Properties predicted by machine learning for real and hypothetical materials (not first-principles results).

## SiGe (Ge fraction 0.3125)/InAsP (P fraction 0.6875) heterostructure on Ge(110)
ML-HSE06 + spin-orbit coupling results
remark: this method failed a lab check
electron barrier from the first layer into the second: -0.02 eV

## wurtzite-stannite Ag2ZnGeS4, (120)-oriented surface, from the bulk band edges
ML-HSE06 results
ionization potential: 6.15 eV